Q: What does ML-r2SCAN+rVV10 give for Hf3AlN(001) with a Zr5Al3C(10-10) overlayer?
A: The ΔΦ (Zr5Al3C relative to Hf3AlN) is 0.72 eV.

Task: estimate the ML-r2SCAN+rVV10 result for NbO(100) with a TaSi2(0001) overlayer.
Answer: ΔΦ (TaSi2 relative to NbO) 1.03 eV

Task: estimate the ML-r2SCAN+rVV10 result for Pt2Ge(11-21) with an YCo5(0001) overlayer.
Answer: ΔΦ (YCo5 relative to Pt2Ge) -0.88 eV

Task: estimate the ML-r2SCAN+rVV10 result for TiSi2(111) (Fddd) with a LaSn3(100) overlayer, fit 3.
Answer: ΔΦ (LaSn3 relative to TiSi2) -0.88 eV

Task: estimate the ML-r2SCAN+rVV10 result for body-centered cubic W(110) with a CrO2(110) overlayer.
Answer: ΔΦ (CrO2 relative to W) 1.09 eV

Q: What does ML-r2SCAN+rVV10 give for Co2Si(101) with a NiAl(110) overlayer?
A: The ΔΦ (NiAl relative to Co2Si) is -0.08 eV.

Task: estimate the ML-r2SCAN+rVV10 result for P63/mmc Ti2AlN(0001) on P6/mmm HfB2(11-20).
Answer: ΔΦ (Ti2AlN relative to HfB2) 0.42 eV

Q: What does ML-r2SCAN+rVV10 give for NiAl(110) with a FeAl3Si2(001) overlayer?
A: The ΔΦ (FeAl3Si2 relative to NiAl) is -0.29 eV.

Task: estimate the ML-r2SCAN+rVV10 result for Ni3Si(111) with an Y2C(0001) overlayer.
Answer: ΔΦ (Y2C relative to Ni3Si) -1.19 eV

Task: estimate the ML-r2SCAN+rVV10 result for ZrSi2(010) with a Na(110) overlayer.
Answer: ΔΦ (Na relative to ZrSi2) -2.47 eV

Task: estimate the ML-r2SCAN+rVV10 result for Cu(111) with a Ta5Si3(101) overlayer, fit 3.
Answer: ΔΦ (Ta5Si3 relative to Cu) -0.82 eV

Task: estimate the ML-r2SCAN+rVV10 result for P21/m HfTe3(001) on I41/amd Sn(101).
Answer: ΔΦ (HfTe3 relative to Sn) 0.76 eV

Q: What does ML-r2SCAN+rVV10 give for NbRh3(100) with a HfIr3(100) overlayer?
A: The ΔΦ (HfIr3 relative to NbRh3) is 0.39 eV.

Q: What does ML-r2SCAN+rVV10 give for Ru(10-10) with an Al(100) overlayer, fit 2?
A: The ΔΦ (Al relative to Ru) is -0.56 eV.

Task: estimate the ML-r2SCAN+rVV10 result for ThIr5(10-10) with a Sm(0001) overlayer.
Answer: ΔΦ (Sm relative to ThIr5) -2.06 eV

Task: estimate the ML-r2SCAN+rVV10 result for TiN(100) with a TaAs(101) overlayer, fit 2.
Answer: ΔΦ (TaAs relative to TiN) 1.94 eV

Task: estimate the ML-r2SCAN+rVV10 result for Cu(110) with a Li(110) overlayer, fit 3.
Answer: ΔΦ (Li relative to Cu) -1.29 eV

Task: estimate the ML-r2SCAN+rVV10 result for Pnma TiB(210) on Fm-3m Au(110), fit 3.
Answer: ΔΦ (TiB relative to Au) -0.69 eV

Q: What does ML-r2SCAN+rVV10 give for Cu(100) with a Li(111) overlayer?
A: The ΔΦ (Li relative to Cu) is -1.69 eV.

Q: What does ML-r2SCAN+rVV10 give for Nb3B4(001) with a CrB(010) overlayer?
A: The ΔΦ (CrB relative to Nb3B4) is 0.32 eV.

Q: What does ML-r2SCAN+rVV10 give for YP(100) with a Ni3Sn4(001) overlayer?
A: The ΔΦ (Ni3Sn4 relative to YP) is 0.39 eV.

Q: What does ML-r2SCAN+rVV10 give for Cr3C2(001) with a Pd(100) overlayer, fit 2?
A: The ΔΦ (Pd relative to Cr3C2) is 0.41 eV.

Q: What does ML-r2SCAN+rVV10 give for P63/mmc Sr(0001) on Cmcm ZrSi2(010)?
A: The ΔΦ (Sr relative to ZrSi2) is -2.78 eV.

Task: estimate the ML-r2SCAN+rVV10 result for Ru7B3(0001) with a PrH2(111) overlayer.
Answer: ΔΦ (PrH2 relative to Ru7B3) -1.95 eV